Values estimated by a neural network (not first-principles results)

We ran ML-r²SCAN+rVV10 on amorphous Si0.85B0.15O1.04N0.59 (remark: a learned potential made the glass) and found that its energy of formation from the elements is -2.12 eV per atom.
When the (100) surface of HfTaNb2Zn4W4 [Pm] is calculated with ML-r²SCAN, the workfunction is 4.40 eV.
We ran an ML model of the study of adsorption in HSE06+D4 (starting from r²SCAN's structures) on the (001) surface plane of AlB3O6 (aluminum metaborate) [Pnma, no. 62] and found that its H2O adsorption energy (HSE06+D4) is -1.04 eV.
We ran ML-r²SCAN with hybrid band edges on amorphous Ti0.7Hf0.3O2 on InP (remark: a learned potential made the glass; this method failed a lab check) and found that its conduction band offset (Ti0.7Hf0.3O2 relative to InP) is 1.45 eV.
When MnSc6As2 [P-62m, no. 189] is calculated with ML-r²SCAN, the K_0 is 77 GPa.
When the (001) surface plane of PdMnSc2C [P4/mmm, no. 123] is calculated with an ML model of the study of adsorption in HSE06 (starting from r²SCAN's structures), the S adsorption energy (HSE06) is -3.19 eV.
When P63mc PbI2(0001) on Fm-3m K2O(111) is calculated with ML-r²SCAN+rVV10 with HSE06 band edges, the VBO (PbI2 − K2O) is -2.01 eV.
When MnK2F8 [Pnma, no. 62] is calculated with ML-r²SCAN+rVV10, the ΔH_f is -2.37 eV per atom.
When the TiS2/GaSe monolayer junction is calculated with ML-r²SCAN+rVV10 with HSE06 band edges (remark: this method failed a lab check), the electron Schottky barrier is 2.39 eV.
When ZrYGeN [P4/mmm, no. 123] is calculated with ML-r²SCAN, the shear modulus is 66 GPa.
When BiGaZnTe4 [C2/m, no. 12] is calculated with ML-HSE06, the ε_inf is 10.8.
When a Se dopant on an As site in NaSi2As3O12 [R-3c, no. 167] is calculated with ML-HSE06 (remark: further charges may be stable), the E(+/0) - E_VBM is 3.55 eV.
We ran ML-r²SCAN on HfCdCsF7 [Cmcm, no. 63] and found that its shear modulus is 19.7 GPa.
When the crystalline CrTaC2–HfO2 interface, with 7 O/nm² at the interface is calculated with ML-r²SCAN (remark: a learned potential made the glass), the ideal work of separation with unrelaxed surfaces is 2.54 J/m^2.
When NiAl(110) bonded to TiO2(110) (brookite type) is calculated with ML-r²SCAN+rVV10 with HSE06 band edges, the electron Schottky barrier is 0.31 eV.
We ran ML-DD-RSH-CAM on a Mg dopant on a Sr site in NbGaSr2O6 [I4/m, no. 87] (remark: further charges may be stable) and found that its E(+/0) - E_VBM is 1.45 eV.
We ran ML-r²SCAN with HSE06 band edges on a P-on-Mg antisite defect in Mg3LaP3 [P63/mmc, no. 194] (remark: further charges may be stable) and found that its E(0/-) - E_VBM is 1.32 eV.
We ran ML-r²SCAN on Sr2CrO3 [Immm] and found that its hole eff. mass is 1.95 m₀.
We ran ML-HSE06 on Cu6Mg2La2Ge7As9 [R3, no. 146] and found that its predicted energy band gap is 0.00 eV.
We ran ML-r²SCAN on the (0001) surface of Sr3NbN3 [P63/m] (from the bulk band edges) and found that its IP is 3.01 eV.
We ran ML-r²SCAN+U on the (100) surface plane of INiO5As [P-1, no. 2] and found that its IP is 6.63 eV.
When CdCs4I6 [P4/mnc, no. 128] is calculated with ML-r²SCAN and r²SCAN+rVV10, the static dielectric constant κ is 6.54.
When Co10Fe9LiB4 [C222, no. 21] is calculated with ML-r²SCAN, the shear modulus is 87 GPa.
When MgTe3As2 [Pca21, no. 29] is calculated with ML-r²SCAN, the predicted energy band gap is 0.66 eV.
When the junction between β-AlGaO3 and β-AlIn0.25Ga0.75O3 (substrate: β-Al1.5In0.5O3(001)) is calculated with an ML model of a dielectric-dependent hybrid + SOC (remark: this method failed a lab check), the VBO (β-AlGaO3 − β-AlIn0.25Ga0.75O3) is 0.03 eV.
We ran ML-r²SCAN on Tc3SiN [R3m] and found that its K_0 is 297 GPa.
When monolayer MoSSe (Se side down) on RhTe2 is calculated with ML-r²SCAN+rVV10, the work of separation without relaxation is 0.32 J/m^2.
When a neutral vacancy on the W sublattice in GeW18S35 [P3m1, no. 156] (tungsten chemical potential at its upper limit) is calculated with ML-r²SCAN, the formation enthalpy is 4.85 eV.
When LaGa0.75Sc0.25O3/SrHfO3 on GdScO3(001) is calculated with an ML model of a dielectric-dependent hybrid + SOC (remark: this method failed a lab check), the VBO (LaGa0.75Sc0.25O3 − SrHfO3) is 0.48 eV.
We ran an ML model of the study of a defect (r²SCAN+rVV10, against HSE06's band edges) on an interstitial C atom in InAl7SbP7 [F-43m, no. 216] (remark: further charges may be stable) and found that its defect formation enthalpy at mid-gap E_F under the growth conditions most favourable to the defect is 4.09 eV.
When the (010) surface of La2AlGe [Amm2] is calculated with ML-r²SCAN, the adsorption energy E_ads of O at the r2SCAN level is -2.64 eV.
We ran ML-r²SCAN+rVV10 with HSE06 band edges on a film of orthorhombic Sr3As4(010) on orthorhombic SrCaGe(001) and found that its VBO (Sr3As4 − SrCaGe) is -0.76 eV.